Estimated by a model fitted to DFT

R-3m MoB2(01-12) on Pnma PdGe(011) by ML-predicted r2SCAN+rVV10 → interface separation energy 2.52 J m⁻²
P4mm BaTiO₃(110) covered by P6̄m2 TaN(101̄0) by ML-predicted r2SCAN+rVV10 (remark: this method failed a lab check: work of separation) → interface separation energy 1.34 J m⁻²
P3̄1m Ta₂N(0001) covered by P4/mmm FePt(100) by ML-predicted r2SCAN+rVV10 → interface separation energy 6.11 J m⁻²
Fm-3m Co(100) on Fm-3m LiBr(100) by ML-predicted r2SCAN+rVV10 (remark: this method failed a lab check: work of separation) → interface separation energy 0.44 J m⁻²
Fm3̄m Pt(100) covered by I4/mcm Ta₂Si(211) by ML-predicted r2SCAN+rVV10 → interface separation energy 5.63 J m⁻²
I4̄2d SiO₂(001) covered by R3̄m PdCoO₂(0001) by ML-predicted r2SCAN+rVV10 (remark: this method failed a lab check: work of separation) → interface separation energy 2.45 J m⁻²
Cmcm TaB(001) on Pm-3m YbPd(111) by ML-predicted r2SCAN+rVV10 → interface separation energy 3.39 J m⁻²
Pnma Cr₃C₂(001) covered by P6₃/mmc NiAs(101̄0) by ML-predicted r2SCAN+rVV10 → interface separation energy 2.88 J m⁻²
Fm-3m Ni(111) on I4/mmm Gd2BiO2(001) by ML-predicted r2SCAN+rVV10 → interface separation energy 3.04 J m⁻²
Cmcm CaSO₄(100) covered by P6₃/mmc LaSeF(0001) by ML-predicted r2SCAN+rVV10 → interface separation energy 0.48 J m⁻²
Pm-3n Nb3Ge(100) on P41212 SiO2(001) by ML-predicted r2SCAN+rVV10 (remark: this method failed a lab check: work of separation) → interface separation energy 3.47 J m⁻²
C2/m Sr₂Ru₃O₁₀(100) covered by P4₂/mnm MoO₂(101) by ML-predicted r2SCAN+rVV10 → interface separation energy 1.69 J m⁻²
I4/mmm NbPd3(112) on Pm-3m NdHg(110) by ML-predicted r2SCAN+rVV10 → interface separation energy 2.83 J m⁻²
Pm3̄n Mo₃Si(110) covered by Fm3̄m Ag(100) by ML-predicted r2SCAN+rVV10 → interface separation energy 2.65 J m⁻²
I4/mmm In(110) covered by Pnma CoB(110) by ML-predicted r2SCAN+rVV10 → interface separation energy 2.54 J m⁻²
P4/nmm BaHfN2(001) on I-42d CuAlTe2(110) by ML-predicted r2SCAN+rVV10 → interface separation energy 0.62 J m⁻²